Neural-network predictions for real and hypothetical materials (not calculations):

KCoIrS3 in P21/m was studied in ML-r²SCAN, where its m*$_{DOS}$ (electrons) equals 8.8 mₑ.

LiCuIn$_{2}$Te$_{4}$ (lithium copper indium telluride) in I-4, #82 was studied in ML-r2SCAN+rVV10, where its m*$_{DOS}$ (electrons) equals 0.127 mₑ.

FrRbTlBi intermetallic in P4$_{1}$2$_{1}$2, #92 was studied in ML-r2SCAN+rVV10, where its m*$_{DOS}$ (electrons) equals 1.06 mₑ.

Within ML-r²SCAN, Na$_{2}$B$_{4}$O$_{7}$ in I4$_{1}$cd, #110 is found to have a m*$_{DOS}$ (electrons) of 0.60 mₑ.

Within ML-r²SCAN, PON in P42/n is found to have a m*$_{DOS}$ (electrons) of 1.34 mₑ.

Within ML-r2SCAN+rVV10, C18H17ClO2Mo in P-1 is found to have a m*$_{DOS}$ (electrons) of 9.7 mₑ.

Co$_{3}$O$_{2}$F$_{4}$ in P2$_{1}$/c, #14 was studied in ML-r2SCAN+U, where its m*$_{DOS}$ (electrons) equals 15.5 mₑ.

Within ML-r2SCAN+rVV10, C$_{11}$H$_{14}$AgCl$_{4}$VOS in P-1, #2 is found to have a m*$_{DOS}$ (electrons) of 14.4 mₑ.

Ba$_{2}$YCr$_{3}$O$_{7}$ (barium yttrium chromium oxide) in Pmmm, #47 was studied in ML-r2SCAN+rVV10, where its m*$_{DOS}$ (electrons) equals 2.41 mₑ.

C14H13Br2NO2S in P-1 was studied in ML-r2SCAN+rVV10, where its m*$_{DOS}$ (electrons) equals 6.5 mₑ.

Within ML-r²SCAN, B$_{2}$GeSe$_{4}$ in Cccm, #66 is found to have a m*$_{DOS}$ (electrons) of 0.90 mₑ.

CoNb$_{3}$O$_{8}$ (cobalt niobium oxide) in P4$_{1}$2$_{1}$2, #92 was studied in ML-r²SCAN, where its m*$_{DOS}$ (electrons) equals 3.3 mₑ.

Within ML-r2SCAN+rVV10, MgSnN$_{2}$ (magnesium tin nitride) in Fd-3m, #227 is found to have a m*$_{DOS}$ (electrons) of 0.214 mₑ.

AlNbCl$_{8}$ (aluminum niobium chloride) in Cmcm, #63 was studied in ML-r2SCAN+rVV10, where its m*$_{DOS}$ (electrons) equals 9.0 mₑ.

Within ML-r2SCAN+U, Ba$_{2}$HfV$_{2}$Bi$_{4}$O$_{14}$ in P1, #1 is found to have a m*$_{DOS}$ (electrons) of 2.7 mₑ.

Within ML-r²SCAN, GdGa2W3O12F3 in Pna21 is found to have a m*$_{DOS}$ (electrons) of 5.8 mₑ.

BaAl$_{2}$SnSe$_{6}$ (barium aluminum tin selenide) in P1, #1 was studied in ML-r2SCAN+rVV10, where its m*$_{DOS}$ (electrons) equals 1.93 mₑ.

Fr$_{2}$NaAlF$_{6}$ (francium sodium aluminum fluoride) in R-3m, #166 was studied in ML-r²SCAN, where its m*$_{DOS}$ (electrons) equals 0.41 mₑ.

FICl in C2/m was studied in ML-r2SCAN+rVV10, where its m*$_{DOS}$ (electrons) equals 2.8 mₑ.

Within ML-r2SCAN+rVV10, TaMo4ReS12 in P-6 is found to have a m*$_{DOS}$ (electrons) of 3.1 mₑ.

Within ML-r²SCAN, CrGeBO$_{5}$ in Pbca, #61 is found to have a m*$_{DOS}$ (electrons) of 6.2 mₑ.

Within ML-r2SCAN+rVV10, B10H7ClN4 in P-1 is found to have a m*$_{DOS}$ (electrons) of 5.5 mₑ.

YCa2F6 in Cmcm was studied in ML-r²SCAN, where its m*$_{DOS}$ (electrons) equals 2.34 mₑ.